Surrogate-model predictions

Calculations on B on Si's site next to Zn on Si's site in HfSiO4 (I41/amd) with ML-estimated HSE06 hybrid DFT yield an association energy (> 0 is attractive) for B_{Si}⁰ + Zn_{Si}⁰ -> (B_{Si}-Zn_{Si})⁰ of 1 eV.
Calculations on Fe migration by the interstitial mechanism in GeO2 (P42/mnm) (rutile, charge +2) with ML-estimated HSE06 hybrid DFT yield a migration barrier of 0.8 eV.
With ML-predicted HSE06 hybrid DFT, we obtain for a Te–H defect pair (Te_{C}–H_{i}) in 4H-SiC an association energy (> 0 is attractive) for neutral pair from neutral constituents of 2.21 eV.
With ML-predicted HSE06 hybrid DFT, we obtain for potassium substituting for zinc neighboring nitrogen substituting for oxygen in IGZO (P2/m) (atomically ordered alloy) (remark: shallow levels aren't counted) an E(+1/+3) - E_VBM of 1.55 eV.
With estimated HSE06 hybrid DFT, we obtain for a Se–Ti defect pair (Se_{O}–Ti_{Mg}) in MgO an association energy (> 0 is attractive) for Se_{O}⁺² + Ti_{Mg}⁺² -> (Se_{O}-Ti_{Mg})⁺⁴ of -1.23 eV.
Calculations on Ge on Al's site next to interstitial Ni in alpha-Al2O3 (R-3c) with estimated HSE06 hybrid DFT yield an association energy (> 0 is attractive) for Fermi energy at the valence band edge of -1.64 eV.
With ML-estimated HSE06 hybrid DFT, we obtain for interstitial C next to interstitial Mn in C (Fd-3m) an association energy (> 0 is attractive) for C_{i}⁰ + Mn_{i}⁺¹ -> (C_{i}-Mn_{i})⁺¹ of 4.79 eV.
With ML-HSE06 hybrid DFT, we obtain for interstitial Sb (Sb_{i}) diffusion in Ge (charge state +1) a migration barrier of 0.99 eV.